Ca₈PSe₂S₂NCl₂ (#15) | ML-HSE | estimated bandgap energy 2.49 eV
LuSrIO₆ (#149) | ML-HSE | estimated bandgap energy 4.33 eV
GdBa₂Cl₇ (#14) | ML-HSE | estimated bandgap energy 5.88 eV
thulium oxysulfide (Tm₂O₂S) (#164) | ML-HSE (remark: 4f levels left out) | estimated bandgap energy 4.21 eV
ThK₂Br₆ (#14) | ML-HSE | estimated bandgap energy 5.42 eV
SrIr2Si2 (P4/nmm) | ML-HSE | estimated bandgap energy 0.00 eV
Cd2SbAs2I (C2/c) | ML-HSE | estimated bandgap energy 1.55 eV
Sr₇H₁₂At₂ (#174) | ML-HSE | estimated bandgap energy 4.41 eV
PtFr₂H₂ (#139) | ML-HSE | estimated bandgap energy 2.11 eV
C₁₀H₇PtN₇S (#2) | ML-HSE | estimated bandgap energy 2.96 eV
AmSe₂I₂ (#2) | ML-HSE | estimated bandgap energy 0.74 eV
Zn₈Cd₇CaSe₈S₈ (#1) | ML-G0W0 with spin-orbit coupling | estimated bandgap energy 2.43 eV
Ca3Ga2Ge4O14 (C2) | ML-HSE | estimated bandgap energy 5.03 eV
C₁₂H₁₁ClN₂O (#2) | ML-HSE | estimated bandgap energy 3.76 eV
AgCuU2V2O12 (P21/c) | ML-HSE | estimated bandgap energy 2.54 eV
AgGa₄InSe₄S₄ (#83) | ML-DD-RSH-CAM with spin-orbit coupling | estimated bandgap energy 2.63 eV
Mo₅WMg₂S₈ (#1) | ML-HSE | estimated bandgap energy 1.85 eV
PaRbC₁₀SF₁₃ (#160) | ML-GW (G0W0@r2SCAN) | estimated bandgap energy 4.48 eV
Rb₃Fr₂O₅F₅ (#12) | ML-HSE | estimated bandgap energy 2.27 eV
W₂ZrBe₂TeO₁₂ (#12) | ML-HSE | estimated bandgap energy 3.90 eV
Zn3In6Te12P4S9 (P4mm) | ML-HSE | estimated bandgap energy 1.19 eV
GeIr₂O₅ (#63) | ML-HSE | estimated bandgap energy 0.27 eV
CeTlNaI₆ (#98) | ML-HSE | estimated bandgap energy 1.28 eV
Cr₂MgSe₄ (#12) | ML-HSE | estimated bandgap energy 1.33 eV